Predictions of a model fitted to DFT for materials that may not exist (not calculations):

[ML-DFT-r2SCAN] (211)-oriented CaNi3Se4 surface (Pm-3n): work function Φ = 4.94 eV
[ML-DFT-r2SCAN] KNbP2O8 (Pnma): effective mass (holes) = 7.4 mₑ